{"formula": "Pt5 Sb1 V1", "sg": "P4/mmm, #123", "case": "(113) facet", "xc": "ML-r2SCAN", "surface energy [J/m2]": 1.42}
{"formula": "Co6 Ga12 Ge3 Mn2 Zn6", "sg": "C2/m, #12", "case": "(311̄) facet", "xc": "ML-r2SCAN", "surface energy [J/m2]": 1.16}
{"formula": "Ca2 Sn1 Sr1 Te4", "sg": "Fmm2, #42", "case": "(010) facet", "xc": "ML-r2SCAN", "surface energy [J/m2]": 0.32}
{"formula": "Ag2 S4 Si1 Sr1", "sg": "I222, #23", "case": "(011) facet", "xc": "ML-r²SCAN+rVV10", "surface energy [J/m2]": 0.58}
{"formula": "MgTiN2", "sg": "P2/c", "case": "(10-1) surface", "xc": "ML-r2SCAN", "surface energy [J/m2]": 1.18}
{"formula": "P2 Sn1 Te1 Zn2", "sg": "P1, #1", "case": "(201) facet", "xc": "ML-r²SCAN+rVV10", "surface energy [J/m2]": 0.76}
{"formula": "C16 Ir1 Si15", "sg": "P4̄2m, #111", "case": "(201) facet", "xc": "ML-r2SCAN", "surface energy [J/m2]": 2.92}
{"formula": "YCo2", "sg": "I41/amd", "case": "(211) surface", "xc": "ML-PBEsol", "surface energy [J/m2]": 1.83}
{"formula": "Mg2 Os1 Y3", "sg": "Cmmm, #65", "case": "(001) facet", "xc": "ML-r2SCAN", "surface energy [J/m2]": 1.02}
{"formula": "Ag4BiPS2", "sg": "P-42m", "case": "(101) surface", "xc": "ML-r2SCAN", "surface energy [J/m2]": 0.29}
{"formula": "Al1 F1 Mg1 O4 Sr2", "sg": "Ima2, #46", "case": "(110) facet", "xc": "ML-r2SCAN", "surface energy [J/m2]": 1.24}
{"formula": "S2 Tb1 Tl1", "sg": "R3̄m, #166", "case": "(101̄10) facet", "xc": "ML-r²SCAN+rVV10", "surface energy [J/m2]": 0.57}
{"formula": "Hg5 S1 Se4", "sg": "Imm2, #44", "case": "(010) facet", "xc": "ML-r²SCAN+rVV10", "surface energy [J/m2]": 0.27}
{"formula": "Ag8 Fe1 Hg3 O16 V4", "sg": "Imm2, #44", "case": "(011) facet", "xc": "ML-r2SCAN", "surface energy [J/m2]": 0.39}
{"formula": "Fe5 Si4", "sg": "Pnma, #62", "case": "(110) facet", "xc": "ML-r2SCAN", "surface energy [J/m2]": 1.89}
{"formula": "Cr1 Mo2 Nb1", "sg": "F4̄3m, #216", "case": "(100) facet", "xc": "ML-r2SCAN", "surface energy [J/m2]": 2.98}